A fitted model's guesses for possibly hypothetical materials (not calculations).

Formula	Symmetry	Theory	CH3 adsorption energy (r2SCAN) [eV]
(100)-oriented PdAsTi surface	P2_13	ML-r²SCAN	0.36